- amorphous Zr₂₄.₉Hf₄.₈La₄.₄O₆₅.₉: ML-r2SCAN meta-GGA (remark: a learned potential made the glass) static dielectric constant 23.7
- amorphous In63Sn24Mg13 oxide: ML-r2SCAN meta-GGA (remark: a learned potential made the glass) static dielectric constant 15.3
- amorphous Al84Mg16 oxynitride with 54% N: ML-r2SCAN meta-GGA (remark: a learned potential made the glass) static dielectric constant 9.7
- amorphous Al64La29Sc7 oxide: ML-r2SCAN meta-GGA (remark: a learned potential made the glass) static dielectric constant 14.2
- amorphous lanthanum indium oxide (In/(La+In) = 0.39): ML-r2SCAN meta-GGA (remark: a learned potential made the glass) static dielectric constant 22.0
- amorphous In₂₂.₉Sn₈.₄Ge₃.₈Zn₃.₁O₆₁.₈: ML-r2SCAN meta-GGA (remark: a learned potential made the glass) static dielectric constant 15.1
- amorphous Zr₁₃.₃Ti₁₀.₉Hf₅.₅Al₄.₄O₆₅.₉: ML-r2SCAN meta-GGA (remark: a learned potential made the glass) static dielectric constant 22.1
- amorphous Zn₁₇.₆Hf₁₁.₈Si₉.₈O₆₀.₈: ML-r2SCAN meta-GGA (remark: a learned potential made the glass) static dielectric constant 12.1
- a-Hf0.66Zr0.15Y0.11Ti0.08Ox: ML-r2SCAN meta-GGA (remark: a learned potential made the glass) static dielectric constant 20.6
- amorphous Ag91Zr9 oxide: ML-r2SCAN meta-GGA (remark: a learned potential made the glass) static dielectric constant 18.2
- amorphous In₂₆.₉Zn₅.₉Nb₄Ga₂.₈O₆₀.₄: ML-r2SCAN meta-GGA (remark: a learned potential made the glass) static dielectric constant 17.1
- amorphous Si₃₀.₆Zn₄.₂O₆₅.₃: ML-r2SCAN meta-GGA (remark: a learned potential made the glass) static dielectric constant 4.40
- amorphous Al₂₄.₄Si₉.₁Zn₅.₉O₆₀.₆: ML-r2SCAN meta-GGA (remark: a learned potential made the glass) static dielectric constant 7.8
- amorphous Fe85Ti8Si7 oxide: ML-r2SCAN meta-GGA (remark: a learned potential made the glass) static dielectric constant 15.0
- amorphous W₁₈.₁Ti₄.₅Ta₄O₇₃.₄: ML-r2SCAN meta-GGA (remark: a learned potential made the glass) static dielectric constant 13.6
- amorphous P₃₆.₁O₁₁.₅N₅₂.₄: ML-r2SCAN meta-GGA (remark: a learned potential made the glass) static dielectric constant 7.42
- amorphous Si35Te44Se21: ML-r2SCAN meta-GGA (remark: a learned potential made the glass) static dielectric constant 8.6
- amorphous NbSbTe (atomic ratio Nb:Sb:Te = 52:12:36): ML-r2SCAN meta-GGA (remark: a learned potential made the glass) static dielectric constant 20.6
- amorphous Ta₁₇.₈Ti₁₁La₁.₈O₆₉.₃: ML-r2SCAN meta-GGA (remark: a learned potential made the glass) static dielectric constant 22.7
- amorphous Sn₂₁.₂Si₇.₃In₄.₂Pb₂.₁O₆₅.₃: ML-r2SCAN meta-GGA (remark: a learned potential made the glass) static dielectric constant 12.7
- amorphous K₁₉.₅Zn₁₇Al₇Ti₆.₅O₅₀.₁: ML-r2SCAN meta-GGA (remark: a learned potential made the glass) static dielectric constant 10.0
- amorphous Ge34As15Te39Se12: ML-r2SCAN meta-GGA (remark: a learned potential made the glass) static dielectric constant 20.9
- amorphous Hf47Al33Zr20 oxide: ML-r2SCAN meta-GGA (remark: a learned potential made the glass) static dielectric constant 16.9
- amorphous Al₁₉.₈Si₁₁.₄Zr₅.₅O₆₃.₄: ML-r2SCAN meta-GGA (remark: a learned potential made the glass) static dielectric constant 8.3